Estimates, from a fitted model

For each compound: ML-estimated band gap [eV]; ML-estimated static dielectric constant; ML-estimated average volume per atom [Å³]
Ba2ZnAs1.94N0.06O8 | 4.72, 9.5, 15.89
Cu2ZnSn0.5Ge0.5Se4 | 1.14, 12.1, 22.3
AlCu0.06Fe0.94Te2O8 | 2.56, 12.1, 11.99
Li2Zn5In2B2S12 | 3.20, 8.9, 19.79
Sr3N2 | 0.99, 16.7, 22.8
K6Ti1.6V0.4O7 | 3.09, 8.8, 18.30
Al3O5 | 8.92, 9.7, 8.53
BCuEuSe3 | 2.00, 10.8, 21.8
CsH5As6O6Cl2 | 3.54, 7.9, 17.16
Ga0.9Hg0.1As0.95S0.05 | 1.13, 14.8, 22.9
Sr2MnGe2S5.64W0.36O | 2.69, 9.9, 23.2
Zn0.65S0.85La0.15P0.35 | 2.00, 14.2, 20.3
Li4BaAs2 | 1.51, 15.8, 20.7
Ca3CrP4 | 0.86, 17.6, 22.0
Eu(YS2)2 | 1.89, 14.5, 23.5
La8Ta7S22 | 0.59, 22.3, 21.1
CsPb0.3Te0.7I3 | 1.51, 12.3, 46.0
ErRbW2O9 (Pnma) | 3.87, 12.2, 13.96
Ga2PF11 | 8.50, 4.86, 12.74
Zn2CdP2 | 1.07, 24.6, 18.86
Co0.5Ni0.5TiO3 | 2.26, 19.1, 10.25
La4AlSbS9 | 2.30, 18.9, 24.1
Rb3Nb2Se11 | 1.57, 10.4, 30.3
SrAg12GeSb2S12 | 1.81, 18.3, 21.7
Mn4Sb6N12S | 1.71, 17.8, 15.69
BaIn0.8Ga1.2GeSe6 | 2.27, 12.6, 27.5
Zn0.75Mg0.25WO4 | 3.85, 14.5, 11.18
C4.95P0.05HIOS | 1.71, 4.81, 16.90
AlH4BrO4 | 5.62, 5.3, 11.21
V1.98Ge0.02NiP2O10 (P2_1/c) | 1.92, 8.3, 11.21
Ba2SiSe2S2 | 3.38, 11.8, 28.2
CuIn0.4Al0.6S2 | 2.41, 8.6, 19.56